However they are worded, all statements below give machine-learned estimates of the named method's results, not calculations or measurements. Some random noise has been added.

In ML-predicted DFT-HSE06, the capture energy (drop in energy on adding one neutral interstitial to the neutral cluster) associated with the Na_i defect held at a dopant-vacancy complex of composition N2V in diamond-cubic Ge (Fd3̄m) is 3.2 eV.
If you need the relaxed separation work (lower of the values for leaving the impurity on the film or on the substrate) for the Au (111)-on-NbN (001) interface carrying 11.3 atoms/nm² of Mn (remark: this method has passed no lab check, and failed one on pairs that react), ML-predicted r2SCAN+rVV10 gives about 3.93 J/m².
Property: bulk-to-interface transfer energy (dopant energy at the best interface site minus that in the semiconductor); system: VSi2 on Ge (111) with one Sb atom in place of a host Ge atom at the interface (remark: an idealized interface); ML-predicted DFT-r2SCAN value: -1.4 eV.
What does ML-predicted DFT-r2SCAN give for the relaxed interfacial work of separation of Au (001) on AlF3 (01-12) with 1.2e15 atoms/cm² of S between them (remark: not checked against measurements)? 0.1 J/m².
The entry for the Cu3Au (111)/tetragonal zirconia-structured ZrO2 (101) interface after the addition of 4.4 atoms of Cl per square nanometre (remark: this method failed a lab check: a work of adhesion's change between two substrates) records the ML-predicted r2SCAN+rVV10 relaxed adhesion energy (work per area to split the interface, minimized over which surface keeps the impurity) as about 0.5 J/m².
ML-predicted DFT-r2SCAN relaxed adhesion energy (work per area to split the interface, minimized over which surface keeps the impurity) for the Rh (111)/baddeleyite-structured ZrO2 (-111) junction incorporating an amount of Cr equivalent to 0.75 ML (remark: not checked against measurements): 1.9 J/m².
Modelling one Hf atom in an interstitial position held at the dopant-decorated vacancy SbV in silicon with ML-predicted DFT-HSE06, one finds that the trap binding energy (last interstitial only, all species neutral, positive if trapped) is about 3.2 eV.
The ML-predicted r2SCAN+rVV10 functional places the film-substrate work of separation (including relaxation, with the impurity remaining on the surface where it is more stable) for In (101) on Nb-terminated Nb2AlC (0001) with 6.7 atoms/nm² of H trapped beneath the film (remark: this method has passed no lab check, and failed one on pairs that react) at 1.8 J/m².
